Within ML-hybrid DFT (HSE06), the (111) surface of Ca2SnBa2Se2 (C2/m) (from the bulk band edges) is found to have an ionisation energy of 2.70 eV.